Surrogate-model predictions

tetragonal SrGa4(101) with a hexagonal La(0001) overlayer
functional: ML-r²SCAN+rVV10
ideal work of separation: 2.71 J m-2

orthorhombic InVO4(010) with a hexagonal Ti2AlN(10-10) overlayer
functional: ML-r²SCAN+rVV10
remark: this method failed a lab check: work of separation
ideal work of separation: 1.88 J m-2

trigonal BaMg2Bi2(10-11) with a tetragonal NbP(001) overlayer
functional: ML-r²SCAN+rVV10
remark: this method failed a lab check: work of separation
ideal work of separation: 1.73 J m-2

Pb(001)/Mo-ended Mo2B(001) (CuAl2 structure) interface
functional: ML-r²SCAN+rVV10
remark: this method has passed no lab check, and failed one on pairs that react
ideal work of separation: 2.15 J m-2

trigonal CaZn2As2(0001) with a hexagonal NbAu2(10-11) overlayer
functional: ML-r²SCAN+rVV10
remark: this method failed a lab check: work of separation
ideal work of separation: 1.74 J m-2

P-3m1 PtSe2(0001) on P-6m2 ZrTe(10-10)
functional: ML-r²SCAN+rVV10
ideal work of separation: 0.32 J m-2

trigonal Ta2C(10-10) with an orthorhombic NiB(111) overlayer
functional: ML-r²SCAN+rVV10
ideal work of separation: 5.82 J m-2

hexagonal SrCuAs(0001) with a rhombohedral SbI3(0001) overlayer
functional: ML-r²SCAN+rVV10
ideal work of separation: 0.82 J m-2